RbAu₂Mg₂(102) surface (I4/mmm) was studied in ML-r2SCAN+rVV10, where its electron work function equals 2.87 eV.